Surrogate-model predictions

We ran ML-r2SCAN+rVV10 on a NiSb(10-11) [P63/mmc]/Bi4Se3(0001) [R-3m] stack and found that its work of separation is 1.12 J/m². When P-6m2 NbN(10-12) on P63/mmc Mo2GaC(10-12) is calculated with ML-r2SCAN+rVV10, the work of separation is 3.93 J/m². When Cmcm ZrSi2(010) on C2/m TaSb2(10-1) is calculated with ML-r2SCAN+rVV10, the work of separation is 2.06 J/m². When Cmcm YSi(010) on Pm-3m SrTiO3(110) is calculated with ML-r2SCAN+rVV10 (remark: this method failed a lab check: work of separation), the work of separation is 1.44 J/m². We ran ML-r2SCAN+rVV10 on a VH2(111) [Fm-3m]/Pt2Si(100) [I4/mmm] stack and found that its work of separation is 2.3 J/m². When a LaZn(110) [Pm-3m]/PdCoO2(01-12) [R-3m] stack is calculated with ML-r2SCAN+rVV10, the work of separation is 2.93 J/m². When a CaHI(001) [P4/nmm]/CsPbCl3(100) [Pm-3m] stack is calculated with ML-r2SCAN+rVV10, the work of separation is 0.25 J/m². We ran ML-r2SCAN+rVV10 on a LaPb3(100) [Pm-3m]/Al(111) [Fm-3m] stack and found that its work of separation is 1.55 J/m². We ran ML-r2SCAN+rVV10 on a NiSb2(101) [Pnnm]/TaRu(101) [P4/mmm] stack and found that its work of separation is 2.81 J/m². When an YTaO4(010) [P2/c]/ZnTe(110) [F-43m] stack is calculated with ML-r2SCAN+rVV10, the work of separation is 0.24 J/m². When a Bi(01-12) [R-3m]/SrNb4O6(001) [P4/mmm] stack is calculated with ML-r2SCAN+rVV10, the work of separation is 0.84 J/m². We ran ML-r2SCAN+rVV10 on an YPO4(100) [I41/amd]/Th2N2Te(101) [I4/mmm] stack and found that its work of separation is 0.8 J/m². When Pm-3m VIr3(111) on P63/mmc Dy(0001) is calculated with ML-r2SCAN+rVV10, the work of separation is 4.24 J/m². When Fm-3m Fe3Si(110) on P63/mmc Hf2S(0001) is calculated with ML-r2SCAN+rVV10, the work of separation is 3.94 J/m². When a VB(010) [Cmcm]/Co2Si(001) [Pnma] stack is calculated with ML-r2SCAN+rVV10, the work of separation is 4.98 J/m². We ran ML-r2SCAN+rVV10 on an AuZn(100) [Pm-3m]/TiN(100) [Fm-3m] stack and found that its work of separation is 2.2 J/m². When Ta(110) in contact with WB(110) is calculated with ML-r2SCAN+rVV10 (remark: this method has passed no lab check, and failed one on pairs that react), the work of separation is 4.97 J/m². We ran ML-r2SCAN+rVV10 on Fm-3m Al(111) on I-42d CuGaSe2(103) (remark: this method failed a lab check: work of separation) and found that its work of separation is 1.15 J/m². When an YCuS2(100) [Pnma]/Cu2MgSiSe4(010) [Pmn21] stack is calculated with ML-r2SCAN+rVV10, the work of separation is 0.71 J/m². When a W(110) [Im-3m]/DyH2(110) [Fm-3m] stack is calculated with ML-r2SCAN+rVV10, the work of separation is 2.6 J/m². When a Mg(0001) [P63/mmc]/KPrS2(0001) [R-3m] stack is calculated with ML-r2SCAN+rVV10 (remark: this method failed a lab check: work of separation), the work of separation is 0.21 J/m². When a NiSb2(010) [Pnnm]/YSF(0001) [P63/mmc] stack is calculated with ML-r2SCAN+rVV10 (remark: this method failed a lab check: work of separation), the work of separation is 0.33 J/m². When a TaGe2(0001) [P6222]/NdB6(111) [Pm-3m] stack is calculated with ML-r2SCAN+rVV10, the work of separation is 2.22 J/m². When a NiO(100) [Fm-3m]/RuAs2(101) [Pnnm] stack is calculated with ML-r2SCAN+rVV10, the work of separation is 1.09 J/m².